RuB₂ in P6₃/mmc by ML-r²SCAN => electrical resistivity at 300 K 42.0 uOhm cm
Sc₆Zr₂O in P2₁/c by ML-r²SCAN => electrical resistivity at 300 K 213 uOhm cm